Estimated by a model fitted to DFT

crystal; theory; remark; work of separation [J/m²]
PrScO3(101) (Pnma)/Sb2S3(100) (Pnma); ML-predicted r2SCAN+rVV10; -; 0.69
Ti3O(0001) (P-31c)/CdSe(111)A (F-43m); ML-predicted r2SCAN+rVV10; this method failed a lab check: work of separation; 2.49
CuTe(001) (Pmmn)/NbGa3(101) (I4/mmm); ML-predicted r2SCAN+rVV10; -; 0.89
P4/nmm SrHBr(001) on P4/nmm AgLaOS(001); ML-predicted r2SCAN+rVV10; -; 0.47
Al3Sc(111) on top of ZrO2-terminated BaZrO3(001); ML-predicted r2SCAN+rVV10; this method failed a lab check: a work of adhesion's change between two substrates; 1.13
IrSi(101) (Pnma)/La2O2S(01-11) (P-3m1); ML-predicted r2SCAN+rVV10; this method failed a lab check: work of separation; 1.06
P4/nmm CaHI(001) on I-42m Cu2HgGeS4(001); ML-predicted r2SCAN+rVV10; -; 0.31
BaSnO3(100) (Pm-3m)/KAuO2(010) (Pmmm); ML-predicted r2SCAN+rVV10; -; 0.66
Ni(111) (Fm-3m)/Sc2C(01-11) (P-3m1); ML-predicted r2SCAN+rVV10; -; 3.36
ZrS(001) (P4/nmm)/NdTe(100) (Fm-3m); ML-predicted r2SCAN+rVV10; -; 0.74
Ti3Ge(101) (I-4)/ScPdSb(110) (F-43m); ML-predicted r2SCAN+rVV10; this method failed a lab check: work of separation; 2.43
Zr3Al3C5(0001) (P6_3/mmc)/Pd4S(100) (P-42_1c); ML-predicted r2SCAN+rVV10; -; 3.95